Surrogate-model predictions for materials that may not exist (not simulated directly).

NiPd<sub>2</sub> in No. 12, interstitial Pd (Pd<sub>i</sub>) diffusion, path: the easiest by ML-r2SCAN on a learned potential's paths -> migration energy 0.22 eV
LaRh<sub>4</sub>Ge<sub>6</sub> in No. 121 by ML-r2SCAN -> shear modulus μ 64 GPa
Pd<sub>2</sub>Tc<sub>3</sub>Si<sub>4</sub> in No. 14 by ML-r2SCAN -> E<sub>form</sub> -0.51 eV/atom
junction between LaGa<sub>x</sub>Lu<sub>1−x</sub>O<sub>3</sub> (x = 0.5) and BaHf<sub>x</sub>Ge<sub>1−x</sub>O<sub>3</sub> (x = 0.75) (substrate: KTa<sub>0.75</sub>Nb<sub>0.25</sub>O<sub>3</sub>(001)) by an ML model of a dielectric-dependent hybrid+SOC (remark: this method failed a lab check) -> valence band step from BaHf<sub>0.75</sub>Ge<sub>0.25</sub>O<sub>3</sub> to LaGa<sub>0.5</sub>Lu<sub>0.5</sub>O<sub>3</sub> 0.62 eV
La<sub>4</sub>Y<sub>3</sub>MgZn<sub>2</sub>Cu<sub>13</sub> in No. 156 by ML-r2SCAN -> unscreened plasma frequency 3.05 eV
a-Y<sub>0.8</sub>Dy<sub>0.2</sub>O<sub>1.5</sub>/GaN gate stack by ML-r2SCAN with hybrid band edges (remark: a learned potential made the glass; this method failed a lab check; 4f levels left out) -> conduction band step from GaN to Y<sub>0.8</sub>Dy<sub>0.2</sub>O<sub>1.5</sub> 1.31 eV
amorphous SiO2/HfO2 with an oxide layer of 50% Nd and 50% Ra by ML-r2SCAN (remark: a learned potential made the glass; this method failed a lab check; the HfO2 is largely crystalline) -> ΔV<sub>th</sub> -0.881 V
amorphous Hf52Al42Sr6 oxide by ML-r2SCAN with HSE06's shift (remark: a learned potential made the glass; this method failed a lab check) -> predicted Tauc optical gap 5.70 eV
Hf3CoIr2Bi3 in Imm2 by ML-HSEsol -> predicted bandgap energy 0.79 eV
GaAs/GaAs0.25P0.625Sb0.125 on GaAs(110) by ML-HSE06+SOC (remark: this method failed a lab check) -> valence band step from GaAs<sub>0.25</sub>P<sub>0.625</sub>Sb<sub>0.125</sub> to GaAs 0.02 eV
Nb<sub>5</sub>Si<sub>6</sub> in No. 12 by ML-r2SCAN -> unscreened plasma frequency 2.95 eV
film of Mg(10-11) on ScRh<sub>3</sub>(111) by ML-r2SCAN+rVV10 (remark: this method failed a lab check) -> ideal work of separation 3.02 J/m^2